# Approximate values from a learned model for possibly hypothetical materials

formula	theory	remark	barrier height for electrons going from the semiconductor to the insulator [eV]
amorphous Er0.7Hf0.3O1.65 on monolayer MoSe2	ML-r2SCAN with hybrid band edges	a learned potential made the glass; this method failed a lab check; 4f levels left out	2.80